Task: estimate the ML-r²SCAN result for a Ni3In/a-ZrO2 gate stack (remark: a learned potential made the glass; this method failed a lab check).
Answer: effective work function 4.1 eV

Q: What does ML-r2SCAN+U give for CuNiMoO4 in P4122, #91?
A: The hole mass is 6 m_e.

Q: What does ML-r²SCAN give for Ti alloyed with P (T = 750 K)?
A: The free energy of grain boundary segregation is -0.7 eV.

Q: What does ML-r²SCAN give for BaZnBe2(BO3)2H2 in P-1, #2?
A: The total (electronic + ionic) dielectric constant is 8.

Q: What does ML-r2SCAN+rVV10 give for monolayer ZrS3 on Tl(0001)?
A: The energy per unit area to separate the interface into unrelaxed slabs is 0.5 J m⁻².

Task: estimate the ML-r²SCAN result for AgZn3AlTeS4 in P1.
Answer: formation energy from the elements -0.8 eV atom⁻¹

Task: estimate the ML-r²SCAN result for GdSc4Fe5 in P4/m, #83.
Answer: shear modulus 28 GPa

Q: What does ML-r2SCAN+rVV10 with HSE06 band edges give for ZnAl2O4 (001) with a V (110) overlayer?
A: The n-type barrier height is 1.7 eV.

Q: What does ML-r²SCAN give for Ba2SrAu in Cmcm, #63?
A: The plasma energy is 2.2 eV.

Task: estimate the ML-r2SCAN+rVV10 result for Ge46Te34Se20 glass (remark: a learned potential made the glass).
Answer: mass per unit volume 5.2 g cm⁻³

Q: What does ML-r²SCAN give for the Nb–Cr antisite pair in Ba5Mg3Nb2Cr10Mo8 in Cm, #8 (charge: 0)?
A: The total energy change on exchanging the positions of two nearby atoms is 0.0 eV.

Q: What does ML-r2SCAN+rVV10 give for Ge17As26Sb6Se51 glass (remark: a learned potential made the glass)?
A: The Young's modulus E is 19 GPa.